Machine-learning estimates for real and hypothetical materials:

Compound; Symmetry; System; Theory; Remark; Result
Er3Re3B4P8; Pbam; (041) surface; ML-r²SCAN; -; surface formation energy 1.6 J/m^2
Ca2(OH)2BrCl; P3m1; -; ML-r²SCAN; -; hole eff. mass 2.3 m_e
KRaGdWO6; F-43m; -; ML-r²SCAN; -; static dielectric constant 41
EuBe13; Fm-3c; -; ML-r²SCAN; -; enthalpy of formation -0.1 eV atom⁻¹
Mg2CrCa; R-3m; -; ML-r²SCAN; -; bulk modulus B0 35 GPa
Na3CuI4; Pmn21; -; ML-HSE; -; estimated band-gap energy 3.8 eV
CsHICl(10-1) surface; Pm, No. 6; -; ML-r2SCAN+rVV10; -; surface formation energy 0.2 J/m^2
amorphous Si65Al18Y13B4 oxynitride with 45% N; -; -; ML-r2SCAN+rVV10; a learned potential made the glass; formation energy -2.2 eV atom⁻¹